Neural-network predictions for real and hypothetical materials (not first-principles results)

We ran ML-r2SCAN on InGaP2 (001) covered by Ta5Sb4 and found that its interface energy per unit area is 0.75 J m-2.
We ran ML-r2SCAN on SiGe (100) covered by ZrCr2 and found that its interface energy per unit area is -0.19 J m-2.
We ran ML-r2SCAN on BaSi on InAlAs2(001) and found that its interface energy per unit area is -0.64 J m-2.
We ran ML-r2SCAN on H-terminated diamond (100) covered by NiSi and found that its interface energy per unit area is 2.01 J m-2.
We ran ML-r2SCAN on InGaP2 (001) covered by CrB and found that its interface energy per unit area is 1.77 J m-2.
When CoSn2 on AlAs(110) is calculated with ML-r2SCAN, the interface energy per unit area is 0.86 J m-2.
We ran ML-r2SCAN on InGaP2 (110) covered by MoN and found that its interface energy per unit area is -2.15 J m-2.
When AlSb (001) covered by TiGe2 is calculated with ML-r2SCAN, the interface energy per unit area is 1.13 J m-2.